Surrogate-model predictions

ML-HSE06 hybrid DFT run on SiO₂ [P3₂21, #154], iodine–vacancy pair moving on the oxygen sublattice, α-quartz, triply positive finished: migration barrier = 3.88 eV
surrogate r2SCAN meta-GGA run on Y2O3 [Ia-3], S migration by the vacancy mechanism, bixbyite, on O's site, paired with a vacancy of O, charge 0 finished: migration barrier = 2.86 eV
estimated r2SCAN meta-GGA run on BN [F4̄3m, #216], Biᵢ migration, zinc-blende, singly positive finished: migration barrier = 2.25 eV
ML-r2SCAN meta-GGA run on SiC [F-43m], Bi migration by the vacancy mechanism, 3C, on Si's site, paired with a vacancy of Si, charge +1 finished: migration barrier = 6.49 eV